ML-r²SCAN with HSE06 band edges predicts that N on O's site in Ti5Mn5WSO26 (P-1) (remark: further charges may be stable) has a transition level above valence band (+1/0) of 0.52 eV.
ML-hybrid DFT (HSE06) gives amorphous GeAsTe (atomic ratio Ge:As:Te = 16:24:60) (remark: a learned potential made the glass) an estimated gap without tail states of 1.34 eV.
an ML model of the study of a defect (r²SCAN, against HSE06's band edges) predicts that interstitial hydrogen in SiBCP (P3m1) (remark: further charges may be stable) has a defect's formation energy in mid-gap, under the growth that favours it of 2.62 eV.
ML-HSE06 + SOC predicts that CdSe/In0.125Ga0.875As on In0.5Al0.5As(001) (remark: this method failed a lab check) has a hole barrier from the first layer into the second of -0.82 eV.
ML-r²SCAN+rVV10 gives a (116)-oriented surface of ordered Mg0.875Zn0.125 (I4/mmm) a surface energy of 0.79 J/m².
ML-r²SCAN+rVV10 with HSE06 band edges gives α-In2Se3 monolayer (tetrahedral In down) supported on Mo(100) (remark: this method failed a lab check) an electron barrier of 0.43 eV.
ML-DFT (r2SCAN) gives IrAsTe (P2_13) a mean electron effective mass of 0.77 electron masses.
ML-r²SCAN+rVV10 gives amorphous Sn62Bi17Si16W5 oxide (remark: a learned potential made the glass) a density of 6.26 g/cm³.
ML-hybrid DFT (HSE06) predicts that BaPbS2 (P4/mmm) has an estimated band gap of 1.30 eV.
ML-r²SCAN+rVV10 gives RuZn15Si8Se8 (C2) a bulk modulus of 75 GPa.
ML-hybrid DFT (HSE06) gives amorphous Si83Al11Y6 oxide (remark: a learned potential made the glass) an estimated gap with tail states of 6.09 eV.
ML-DFT (r2SCAN) gives amorphous Al–Zn–O (29.8 at.% Al, 12.8 at.% Zn and 57.4 at.% O) (remark: a learned potential made the glass) a static dielectric constant of 9.4.
ML-DFT (r2SCAN) gives BaY2Ir2H12Te (C2/m) a bulk modulus of 54 GPa.
ML-DFT (r2SCAN) predicts that amorphous SiO2 with a Sb3Ir metal gate (remark: a learned potential made the glass; this method failed a lab check) has an effective work function of 4.47 eV.
ML-r²SCAN+rVV10 predicts that PtTe2 monolayer supported on VSe2 has a unrelaxed work of separation of 0.32 J/m².
ML-DFT (r2SCAN) predicts that dilute-limit Mo incorporation in Au has a heat of solution from its element of 1.35 eV.
an ML model of a learned potential predicts that amorphous Si59La41 oxide has a density of 4.11 g/cm³.
ML-r²SCAN with HSE06's shift predicts that amorphous Al–Ta–O (21.1 at.% Al, 13.5 at.% Ta and 65.4 at.% O) (remark: a learned potential made the glass; this method failed a lab check) has an estimated Tauc gap of 4.94 eV.
an ML model of a dielectric-dependent hybrid + SOC predicts that PbSnO3/KTa0.75Nb0.25O3 on KTaO3(001) (remark: this method failed a lab check) has an electron barrier from the first layer into the second of -0.24 eV.
ML-DFT (r2SCAN) gives a (20-21)-oriented surface of Lu2Fe3O7 (P6_3/mmc) a surface energy of 1.18 J/m².
ML-DFT (r2SCAN) gives a (001)-oriented surface of Li2CaSe2O8 (P-1) an ionization potential of 7.88 eV.
ML-DFT (r2SCAN) predicts that dilute-limit Co incorporation in Pt has a heat of solution from its element of -0.65 eV.
ML-DFT (r2SCAN) gives ScAl2Zn8Ag (C2/m) a resistivity at 300 K of 17.9 μΩ cm.
ML-r²SCAN+rVV10 gives Lu2TiCoTe3S5 (P21/c) a formation energy of -1.26 eV per atom.